Surrogate-model predictions for real and hypothetical materials:

triclinic Y16MnGa15O48 (P1, No. 1); ML-r²SCAN; bulk modulus K 183 GPa
tetragonal YS3 (P42/ncm, No. 138); ML-r2SCAN+rVV10; bulk modulus K 70 GPa
Na5TlO4 (Pbca); ML-r²SCAN; bulk modulus K 50.3 GPa
monoclinic Fr14Cs2Ca4Cl21F3 (C2/c, No. 15); ML-r2SCAN+U; bulk modulus K 17.7 GPa
rhombohedral W3TeO12 (R-3, No. 148); ML-r2SCAN+U; bulk modulus K 72 GPa
monoclinic Th4SiBi3 (P2/c, No. 13); ML-r2SCAN+rVV10; bulk modulus K 80 GPa
tetragonal Mn2Pd9Bi (P4/mmm, No. 123); ML-r²SCAN; bulk modulus K 155 GPa
orthorhombic Ca2Os3Ge5 (Ibam, No. 72); ML-r²SCAN; bulk modulus K 135 GPa